# Estimates from a network trained on simulations for materials that may not exist

glassy Se43S24Na23Y10
functional: ML-r2SCAN with HSE06's shift
remark: a learned potential made the glass; this method failed a lab check
estimated Tauc gap: 1.9 eV

amorphous Si62Sr25Ta13 oxide
functional: ML-r2SCAN with HSE06's shift
remark: a learned potential made the glass; this method failed a lab check
estimated Tauc gap: 5.5 eV

glassy Hf0.74B0.11Al0.08Y0.07O1.25N0.42
functional: ML-r2SCAN with HSE06's shift
remark: a learned potential made the glass; this method failed a lab check
estimated Tauc gap: 3.9 eV

glassy La48As31Ge21
functional: ML-r2SCAN with HSE06's shift
remark: a learned potential made the glass; this method failed a lab check
estimated Tauc gap: 1.9 eV

amorphous Ba83Ti17 oxide
functional: ML-r2SCAN with HSE06's shift
remark: a learned potential made the glass; this method failed a lab check
estimated Tauc gap: 3.9 eV

amorphous AlSiHfOxNy (Al:Si:Hf = 55:29:16, O:N = 54:46)
functional: ML-r2SCAN with HSE06's shift
remark: a learned potential made the glass; this method failed a lab check
estimated Tauc gap: 4.3 eV

glassy Ge62Se38
functional: ML-r2SCAN with HSE06's shift
remark: a learned potential made the glass; this method failed a lab check
estimated Tauc gap: 0.6 eV

glassy Sb43Se32Ge25
functional: ML-r2SCAN with HSE06's shift
remark: a learned potential made the glass; this method failed a lab check
estimated Tauc gap: 0.4 eV

glassy HfO2-Al2O3-ZrO2 (molar ratio 58.5:22:19.5)
functional: ML-r2SCAN with HSE06's shift
remark: a learned potential made the glass; this method failed a lab check
estimated Tauc gap: 5.5 eV

glassy Se48Ag27In25
functional: ML-r2SCAN with HSE06's shift
remark: a learned potential made the glass; this method failed a lab check
estimated Tauc gap: 1.0 eV

amorphous Nb84Zr16 oxide
functional: ML-r2SCAN with HSE06's shift
remark: a learned potential made the glass; this method failed a lab check
estimated Tauc gap: 4.2 eV

amorphous Si67Hf21Y7Ca5 oxynitride with 23% N
functional: ML-r2SCAN with HSE06's shift
remark: a learned potential made the glass; this method failed a lab check
estimated Tauc gap: 4.8 eV

amorphous Ge34Sb33Se24S9
functional: ML-r2SCAN with HSE06's shift
remark: a learned potential made the glass; this method failed a lab check
estimated Tauc gap: 0.4 eV

amorphous W75Si17La4Ge4 oxide
functional: ML-r2SCAN with HSE06's shift
remark: a learned potential made the glass; this method failed a lab check
estimated Tauc gap: 4.1 eV

amorphous In62W15Sn14Zn9 oxide
functional: ML-r2SCAN with HSE06's shift
remark: a learned potential made the glass; this method failed a lab check
estimated Tauc gap: 3.0 eV

glassy La2O3-Lu2O3 (39 mol% Lu2O3, balance La2O3)
functional: ML-r2SCAN with HSE06's shift
remark: a learned potential made the glass; this method failed a lab check
estimated Tauc gap: 4.9 eV

glassy Ge40Nb20S40
functional: ML-r2SCAN with HSE06's shift
remark: a learned potential made the glass; this method failed a lab check
estimated Tauc gap: 1.2 eV

amorphous In64Ge36 oxide
functional: ML-r2SCAN with HSE06's shift
remark: a learned potential made the glass; this method failed a lab check
estimated Tauc gap: 2.6 eV

glassy GeO2-HfO2-ZnO (molar ratio 50:26:24)
functional: ML-r2SCAN with HSE06's shift
remark: a learned potential made the glass; this method failed a lab check
estimated Tauc gap: 4.3 eV

amorphous Si48Mg29Ge23 oxide
functional: ML-r2SCAN with HSE06's shift
remark: a learned potential made the glass; this method failed a lab check
estimated Tauc gap: 5.2 eV

glassy HfO2-Ta2O5-Ga2O3 (molar ratio 57.1:26.4:16.4)
functional: ML-r2SCAN with HSE06's shift
remark: a learned potential made the glass; this method failed a lab check
estimated Tauc gap: 4.9 eV

glassy Se44Ge31In25
functional: ML-r2SCAN with HSE06's shift
remark: a learned potential made the glass; this method failed a lab check
estimated Tauc gap: 0.5 eV

glassy Ta2O5-Nb2O5-HfO2 (18.2 mol% HfO2 and 10 mol% Nb2O5, balance Ta2O5)
functional: ML-r2SCAN with HSE06's shift
remark: a learned potential made the glass; this method failed a lab check
estimated Tauc gap: 4.5 eV

glassy ZrO2-TiO2-SiO2 (20 mol% TiO2 and 20 mol% SiO2, balance ZrO2)
functional: ML-r2SCAN with HSE06's shift
remark: a learned potential made the glass; this method failed a lab check
estimated Tauc gap: 4.5 eV

glassy Hf0.74Mg0.13Sr0.13O1.59N0.1
functional: ML-r2SCAN with HSE06's shift
remark: a learned potential made the glass; this method failed a lab check
estimated Tauc gap: 4.7 eV

glassy ZnO-GeO2-WO3-Ta2O5 (molar ratio 45.9:32.7:19.4:2)
functional: ML-r2SCAN with HSE06's shift
remark: a learned potential made the glass; this method failed a lab check
estimated Tauc gap: 4.2 eV

amorphous Ni90P10 oxide
functional: ML-r2SCAN with HSE06's shift
remark: a learned potential made the glass; this method failed a lab check
estimated Tauc gap: 4.2 eV

glassy Te39Ge32Sb15Si14
functional: ML-r2SCAN with HSE06's shift
remark: a learned potential made the glass; this method failed a lab check
estimated Tauc gap: 0.5 eV

glassy HfO2-TiO2-ZrO2-Al2O3 (molar ratio 45.3:36.8:12.6:5.3)
functional: ML-r2SCAN with HSE06's shift
remark: a learned potential made the glass; this method failed a lab check
estimated Tauc gap: 4.3 eV

glassy Ga2O3-BaO-Y2O3 (molar ratio 38.6:48.5:12.9)
functional: ML-r2SCAN with HSE06's shift
remark: a learned potential made the glass; this method failed a lab check
estimated Tauc gap: 4.3 eV

glassy SiO2-BaO-Al2O3 (molar ratio 61.1:33.7:5.3)
functional: ML-r2SCAN with HSE06's shift
remark: a learned potential made the glass; this method failed a lab check
estimated Tauc gap: 6.2 eV

amorphous Ga77Mg23 oxide
functional: ML-r2SCAN with HSE06's shift
remark: a learned potential made the glass; this method failed a lab check
estimated Tauc gap: 3.5 eV